Predictions of a model fitted to DFT (not simulated directly).

[ML-r2SCAN+rVV10 with HSE06 band edges] LaAlO3 (10−14) (rhombohedral perovskite structure) with a Sn (100) overlayer: n-type barrier height = 1.38 eV
[ML-r2SCAN+rVV10 with HSE06 band edges] Bi(0001) on In2O3(01−12) (corundum structure): n-type barrier height = 0.05 eV
[ML-r2SCAN+rVV10 with HSE06 band edges] Sr(001) on K-ended KMgF3(001) (cubic perovskite structure): n-type barrier height = 1.93 eV
[ML-r2SCAN+rVV10 with HSE06 band edges] LaGaO3 (120) (orthorhombic perovskite structure) with a CuPd (110) overlayer: n-type barrier height = 2.79 eV